Machine-learning estimates, not calculations

Compound  Space group  System  Theory  Remark  (+1/0) donor level below the conduction band [eV]
4H-SiC  P63mc  F on Si's site next to W on Si's site  ML-estimated HSE  shallow levels aren't counted  1.44